Under ambient conditions, Hf1 N2 Zn1 has an ML-estimated bandgap of 3.12 electronvolts.
Panel (b): B0.4Al0.61Co0.495Ni0.495, room-temperature ML-estimated Debye temperature θ_D 612 K.
The ML-estimated energy of formation of YbInCuAu is -0.50 eV/atom.
Among its properties, SmEu2Ge3Sb5S14 has an ML-estimated average atomic volume of 25.4 Å³ per atom.
Caption: Eu13 Ti1 unit cell. ML-estimated formation energy: -0.09 eV/atom.
Na1 Nb2 P1 Te10 has an ML-estimated band gap of 0.69 eV at room temperature.
In addition, the ML-estimated forbidden gap of Ce0.89Gd0.11O2 is 2.83 eV.
Re: ML-estimated volume per atom of Sb1.85Cu0.15S3
It's 24 Å³ per atom.
Cu1.62Ni0.38O? ML-estimated bandgap is 2.5 eV.
The ML-estimated lattice thermal conductivity of Ag2 Ge1 S4 Zn1 at room temperature is 0.483 W/mK.
The ML-estimated electrical resistivity of C1 Gd1 Pd3 is close to 169 μΩ cm.
Summary
Co2 O12 Rb2 Se3
ML-estimated bandgap: 3.6 eV
Near room temperature, the ML-estimated high-frequency dielectric constant of Ca1 La2 Pd1 S6 is 9.
The ML-estimated optical refractive index of I1 Mn1 S2 Sb1 is generally given as 3.14.
BeSnAs2 is characterized by a room-temperature ML-estimated total thermal conductivity of 11.3 W m⁻¹ K⁻¹.
Cu1 Ge1 has an ML-estimated elastic constant C44 that is 37 GPa.